Estimates for ideal, clean interfaces

ML-estimated r2SCAN+rVV10 gives Pm3̄m TiRe(100) on top of Pmmn Cu₃Ge(100) a work of separation of 3.76 J/m2.